# Predictions of a model fitted to DFT

Compound; Symmetry; Method; Density of states at the Fermi energy [per eV per atom]
orthorhombic Lu5CoSb2; Pnma, #62; ML-r²SCAN+rVV10; 0.396
Y12Mn5Ni3IrRh3; P23; ML-r2SCAN; 0.598
hexagonal Sr2PdAgSi2; P-6m2, #187; ML-r2SCAN; 0.507
orthorhombic Ba3Na2Se; Pmmn, #59; ML-r2SCAN; 0.64